These calculated values have been blurred a little, so none is exact

When a pair made of Mg at the Si position and a missing O atom (Mg<sub>Si</sub>–v<sub>O</sub>) in alpha-quartz silica (P3<sub>2</sub>21, trigonal) is calculated with approximate hybrid DFT (HSE06) (remark: the host may rearrange around Mg_Si–v_O(+2); a lower state of Mg_Si–v_O(+2) may be missing; Mg_Si–v_O(+2) may not be converged), the transition level ε(+2/+1) measured from the VBM is 0.99 eV.

When a pair made of Fe at the Ga position and Li at the Ga position (Fe<sub>Ga</sub>–Li<sub>Ga</sub>) in gallium nitride (GaN) is calculated with approximate hybrid DFT (HSE06), the transition level ε(+1/0) measured down from the CBM is 2.41 eV.

When a pair made of Ga at the Zr position and Sc at the Zr position (Ga<sub>Zr</sub>–Sc<sub>Zr</sub>) in monoclinic zirconia (P2<sub>1</sub>/c, monoclinic) is calculated with approximate hybrid DFT (HSE06) (remark: the host may rearrange around Ga_Zr–Sc_Zr(0)), the pair binding energy (energy released on pairing) for neutral pair from neutral constituents is 2 eV.

We ran approximate hybrid DFT (HSE06) on Al on Zn's site next to Si on Ga's site in InGaZnO4 (P2/m) (an ordered alloy) and found that its pair binding energy (energy released on pairing) for Al<sub>Zn</sub> (q = +1) + Si<sub>Ga</sub> (q = +1) → (Al<sub>Zn</sub>-Si<sub>Ga</sub>) (q = +2) is -0.33 eV.

When substitutional As (As<sub>C</sub>) in cubic diamond (carbon) is calculated with approximate hybrid DFT (HSE06), the transition level ε(+1/0) measured from the VBM is 4.83 eV.

When a pair made of Zn at the Cu position and a missing Cu atom (Zn<sub>Cu</sub>–v<sub>Cu</sub>) in cuprous oxide (Cu<sub>2</sub>O) (Pn-3m, cubic) is calculated with approximate hybrid DFT (HSE06), the pair binding energy (energy released on pairing) for Zn<sub>Cu</sub> (q = +1) + v<sub>Cu</sub> (q = -1) → (Zn<sub>Cu</sub>-v<sub>Cu</sub>) (q = 0) is 1.83 eV.

We ran approximate hybrid DFT (HSE06) on F at the O position (F<sub>O</sub>) in zircon (ZrSiO<sub>4</sub>) (remark: the host may rearrange around F_O(-1)) and found that its transition level ε(+1/-1) measured from the VBM is 4.79 eV.

We ran approximate hybrid DFT (HSE06) on a pair made of Sc at the Hf position and Sc at the Hf position (Sc<sub>Hf</sub>–Sc<sub>Hf</sub>) in monoclinic hafnium oxide (P2<sub>1</sub>/c, monoclinic) (remark: the host may rearrange around Sc_Hf–Sc_Hf(+1)) and found that its transition level ε(+1/0) measured from the VBM is 0.24 eV.

When a pair made of Be at the Al position and O at the As position (Be<sub>Al</sub>–O<sub>As</sub>) in aluminum arsenide (AlAs) is calculated with approximate hybrid DFT (HSE06) (remark: the host may rearrange around Be_Al–O_As(-2); at or just beyond a band edge in HSE06), the transition level ε(0/-2) measured down from the CBM is 0.64 eV.

When a pair made of substitutional Ge and substitutional Pt (Ge<sub>Si</sub>–Pt<sub>Si</sub>) in silicon (Si) is calculated with approximate hybrid DFT (HSE06), the pair binding energy (energy released on pairing) for Ge<sub>Si</sub> (q = 0) + Pt<sub>Si</sub> (q = +1) → (Ge<sub>Si</sub>-Pt<sub>Si</sub>) (q = +1) is 0.2 eV.

When Pd migration by the interstitial mechanism in LiTaO3 (R3c) (rhombohedral, charge 0) is calculated with approximate DFT (r2SCAN) (remark: In r2SCAN a form with the displaced host atom further from the guest, or the host further rearranged, lies up to 0.4 eV below the lowest compact form), the migration energy barrier E<sub>m</sub> parallel to the (0 0 1) plane is 0.58 eV.

We ran approximate DFT (r2SCAN) on As migration by the interstitial mechanism in ZnSe (F-43m) (zinc-blende, charge -1) (remark: In r2SCAN, at the highest saddle, a mostly filled level lies 0.18 eV above the host's conduction edge, so with that method's gap the defect may not hold this charge there) and found that its migration barrier for 3D diffusion is 1.11 eV.

We ran approximate DFT (r2SCAN) on vacancy-mediated Be diffusion on the Al sublattice in aluminum nitride (AlN) (q = -4) (remark: The guest and the vacancy have formal charges of one sign, so they may repel, and be kept together only by the definition) and found that its migration energy barrier E<sub>m</sub> parallel to the (0 0 1) plane is 1.74 eV.

We ran approximate hybrid DFT (HSE06) on a pair made of a missing N atom and the H interstitial (v<sub>N</sub>–H<sub>i</sub>) in sinoite (disilicon dinitride oxide) (remark: v_N–H_i(0) can rearrange into a lower defect; v_N–H_i can rearrange into a lower defect; v_N can rearrange into a lower defect) and found that its pair binding energy (energy released on pairing) for v<sub>N</sub> (q = -1) + H<sub>i</sub> (q = +1) → (v<sub>N</sub>-H<sub>i</sub>) (q = 0) is 2.6 eV.

We ran approximate hybrid DFT (HSE06) on P diffusing interstitially in orthorhombic yttrium fluoride (Pnma, orthorhombic) (q = +5) (remark: 1 of the search's elastic bands or relaxations gave no result, which could hide a lower path) and found that its energy barrier for migration along [0 1 0] is 3.1 eV.

We ran approximate hybrid DFT (HSE06) on a pair made of B at the Si position and Sn at the Ge position (B<sub>Si</sub>–Sn<sub>Ge</sub>) in zinc-blende SiGe (an ordered alloy) (remark: B_Si–Sn_Ge(-1) can rearrange into a lower defect; B_Si(-1) can rearrange into a lower defect; Sn_Ge(0) can rearrange into a lower defect) and found that its pair binding energy (energy released on pairing) for Fermi level at the valence band maximum is 0.28 eV.

When a pair made of C at the O position and F at the O position (C<sub>O</sub>–F<sub>O</sub>) in bixbyite indium oxide (Ia-3, cubic) is calculated with approximate hybrid DFT (HSE06), the transition level ε(+3/+1) measured from the VBM is 2.04 eV.

When Be on Si's site next to O on C's site in 4H-SiC (P63mc) is calculated with approximate hybrid DFT (HSE06), the pair binding energy (energy released on pairing) for neutral pair from neutral constituents is 6.63 eV.

When a pair made of B at the Si position and the O interstitial (B<sub>Si</sub>–O<sub>i</sub>) in beta-silicon nitride is calculated with approximate hybrid DFT (HSE06) (remark: the host may rearrange around B_Si–O_i(-3); B_Si–O_i can rearrange into a lower defect), the transition level ε(-1/-3) measured down from the CBM is 2.8 eV.

When a pair made of Cu at the Ga position and Si at the Ga position (Cu<sub>Ga</sub>–Si<sub>Ga</sub>) in gallium arsenide (GaAs) is calculated with approximate hybrid DFT (HSE06) (remark: at or just beyond a band edge in HSE06), the transition level ε(+1/0) measured from the VBM is -0.22 eV.

We ran approximate hybrid DFT (HSE06) on a pair made of N at the O position and a missing Zn atom (N<sub>O</sub>–v<sub>Zn</sub>) in zinc oxide (ZnO) (remark: N_O–v_Zn can rearrange into a lower defect) and found that its pair binding energy (energy released on pairing) for neutral pair from neutral constituents is 2.45 eV.

We ran approximate hybrid DFT (HSE06) on Al on Ge's site next to Al on Ge's site in alpha-quartz GeO2 (P3121) and found that its pair binding energy (energy released on pairing) for Al<sub>Ge</sub> (q = -1) + Al<sub>Ge</sub> (q = -1) → (Al<sub>Ge</sub>-Al<sub>Ge</sub>) (q = -2) is -1.3 eV.

When a vacancy of O next to interstitial H in cubic Y2O3 (Ia-3) is calculated with approximate hybrid DFT (HSE06) (remark: the atom fills the vacancy), the pair binding energy (energy released on pairing) for v<sub>O</sub> (q = +2) + H<sub>i</sub> (q = -1) → (v<sub>O</sub>-H<sub>i</sub>) (q = +1) is 2.75 eV.

We ran approximate hybrid DFT (HSE06) on Fe on Ga's site next to Hf on Ga's site in β-Ga2O3 (C2/m) and found that its transition level ε(+1/0) measured down from the CBM is 0.86 eV.

We ran approximate hybrid DFT (HSE06) on a pair made of Ca at the Al position and F at the O position (Ca<sub>Al</sub>–F<sub>O</sub>) in α-alumina and found that its transition level ε(+2/+1) measured from the VBM is 0.22 eV.

We ran approximate DFT (r2SCAN) on Be migration by the interstitial mechanism in CaF2 (Fm-3m) (fluorite-type, charge +2) and found that its migration barrier for 3D diffusion is 1.52 eV.

When vacancy-mediated Si diffusion on the La sublattice in hexagonal lanthanum oxide (P-3m1, trigonal) (q = -2) is calculated with approximate hybrid DFT (HSE06) (remark: The lowest form's or the saddle's largest moves, in the smaller cell and then in HSE06, add up to over 0.8 Å, so HSE06's value is less sure), the migration energy barrier E<sub>m</sub> parallel to the (0 0 1) plane is 2.39 eV.

We ran approximate hybrid DFT (HSE06) on a pair made of F at the O position and Ga at the Hf position (F<sub>O</sub>–Ga<sub>Hf</sub>) in HZO (HfZrO<sub>4</sub>) (Pc, monoclinic) (an ordered alloy) (remark: the host may rearrange around F_O–Ga_Hf(-2)) and found that its transition level ε(0/-2) measured down from the CBM is 0.51 eV.

We ran approximate hybrid DFT (HSE06) on a pair made of Ta at the W position and a missing W atom (Ta<sub>W</sub>–v<sub>W</sub>) in 2H-tungsten diselenide (P6<sub>3</sub>/mmc, hexagonal) and found that its pair binding energy (energy released on pairing) for Ta<sub>W</sub> (q = -1) + v<sub>W</sub> (q = -1) → (Ta<sub>W</sub>-v<sub>W</sub>) (q = -2) is -0.02 eV.

We ran approximate DFT (r2SCAN) on vacancy-mediated Pt diffusion on the Al sublattice in aluminum (Al) and found that its migration barrier for 3D diffusion is 1.55 eV.

When F migration by the vacancy mechanism in HfSiO4 (I41/amd) (zircon-type, on O's site, paired with a vacancy of O, charge +3) is calculated with approximate DFT (r2SCAN) (remark: The guest and the vacancy have formal charges of one sign, so they may repel, and be kept together only by the definition; The r2SCAN search in 324 sites also met a path whose top is at only about 1.7 eV), the migration barrier for 3D diffusion is 2.71 eV.

We ran approximate hybrid DFT (HSE06) on vacancy-mediated F diffusion on the O sublattice in rhombohedral lanthanum aluminate (R-3c, rhombohedral) (q = +3) (remark: The guest and the vacancy have formal charges of one sign, so they may repel, and be kept together only by the definition) and found that its migration barrier for 3D diffusion is 0.42 eV.